Machine-learning estimates, not calculations

| compound | symmetry | system | theory | remark | result |
|---|---|---|---|---|---|
| rhombohedral lanthanum aluminate | #167 | nearest-neighbor Ta_La–Sn_La pair | ML-HSE06 | shallow levels aren't counted | transition level ε(2-/-) measured from the VBM 5.17 eV |
| carbon | #227 | nearest-neighbor K_i–H_i pair | ML-predicted HSE06 | shallow levels aren't counted | transition level ε(+/2+) measured from the VBM 0.53 eV |
| ceria (CeO2) | Fm-3m | La on Ce's site next to interstitial Mn | estimated HSE06 | shallow levels aren't counted | transition level ε(2-/-) measured from the VBM 3.46 eV |
| 2H-tungsten diselenide | #194 | pair made of vanadium at an interstitial site and potassium at an interstitial site | surrogate HSE06 | shallow levels aren't counted | transition level ε(0/+) measured from the VBM 1.33 eV |
| hafnium oxide | #29 | nearest-neighbor S_O–N_O pair | ML-estimated HSE06 | shallow levels aren't counted | transition level ε(-/+) measured from the VBM 2.85 eV |
| wurtzite AlN | P63mc | Be on Al's site next to In on Al's site | ML-estimated HSE06 | shallow levels aren't counted | transition level ε(-/0) measured from the VBM 1.03 eV |
| 3C-silicon carbide | - | nearest-neighbor P_Si–La_Si pair | estimated HSE06 | shallow levels aren't counted | transition level ε(+/2+) measured from the VBM 0.04 eV |
| tungstenite (tungsten disulfide) | #194 | nearest-neighbor C_S–Al_W pair | surrogate HSE06 | shallow levels aren't counted | transition level ε(2-/-) measured from the VBM 0.83 eV |
| rutile SnO2 | P42/mnm | Se on O's site next to Te on O's site | ML-HSE06 | shallow levels aren't counted | transition level ε(0/2+) measured from the VBM 1.47 eV |
| h-boron nitride | #194 | nearest-neighbor N_i–Zr_B pair | ML-estimated HSE06 | shallow levels aren't counted | transition level ε(0/+) measured from the VBM 0.95 eV |
| wurtzite gallium nitride | - | nearest-neighbor F_N–Br_N pair | ML-estimated HSE06 | shallow levels aren't counted | transition level ε(2+/4+) measured from the VBM 1.56 eV |
| bixbyite yttrium oxide | - | nearest-neighbor Na_i–Ge_Y pair | ML-HSE06 | shallow levels aren't counted | transition level ε(-/0) measured from the VBM 4.74 eV |